A fitted model's guesses for possibly hypothetical materials:

Formula, Symmetry, Method, Remark, Result
gold(111) grown on tin dioxide (101), -, ML-r2SCAN+rVV10, this method failed a lab check, work of separation per unit area 1.13 J/m^2
RaSr2MgSi2O8, "P-3m1, No. 164", "ML-r2SCAN, quasi-harmonic to first order", -, r2SCAN-calculated average linear thermal expansivity at T = 300 K 11.6 10⁻⁶/K
Ca2AgCu4In3, "P-4m2, No. 115", ML-r2SCAN, -, predicted E_gap 0.00 eV
Cd0.4375Zn0.5625Se/AlSb0.6875As0.3125 heterojunction on GaAs(001), -, ML-HSE06 + SOC, this method failed a lab check, valence band discontinuity ΔEv (positive if higher in the first layer) -1.33 eV